A fitted model's guesses for possibly hypothetical materials (not simulated directly)

Mn2HfSe4 (space group P2/c) | ML-r2SCAN+rVV10 | mean lattice thermal conductivity with one isotope of each element at 300 K by the Boltzmann equation in r2SCAN 1.55 W/(m K)
AuCu on amorphous ZrO2 with 7 O/nm² between them | ML-r2SCAN meta-GGA (remark: a learned potential made the glass; this method failed a lab check) | effective work function 5.85 eV
cubic IrPd₆Ge (space group Fm3̄m), (1 1 0) surface plane | ML-RPBE | adsorption energy of O by RPBE 0.78 eV
tetragonal CuBSe₂(101) grown on Ruddlesden-Popper Ba₂ZrS₄(001) | ML-r2SCAN+rVV10 (remark: this method failed a lab check) | work of separation 0.76 J/m²
monoclinic HfPdSn (space group C2/m), (1 3 1) surface plane | ML-r2SCAN meta-GGA | surface energy 1.38 J/m2
tetragonal LiCu₂Ga₂ (space group P4/nmm), (1 1 2) surface plane | ML-r2SCAN meta-GGA | adsorption energy of F by r2SCAN -1.37 eV
Ca2ZrTe4 (space group Cmmm), (131) surface | ML-r2SCAN+rVV10 | ionization energy 4.99 eV
Si-Nb-Ba-O glass (cation ratio Si:Nb:Ba = 47:28:25) | ML-r2SCAN with HSE06's shift (remark: a learned potential made the glass; this method failed a lab check) | predicted Tauc gap 4.69 eV
Si-Al-B-O glass (cation ratio Si:Al:B = 53:35:12) | ML-r2SCAN meta-GGA (remark: a learned potential made the glass) | static dielectric constant 4.81
Pna21 MgGeN2(100) on P-4m2 AlInAs2(112) [zincblende (110)] | ML-r2SCAN+rVV10 with HSE06 band edges | valence offset (film less substrate) -1.55 eV
PdPtCu3 (space group C2/m) | ML-r2SCAN meta-GGA | formation energy -0.12 eV/atom
CaGd4C6O20 (space group Cm) | ML-r2SCAN meta-GGA | static dielectric constant 9.9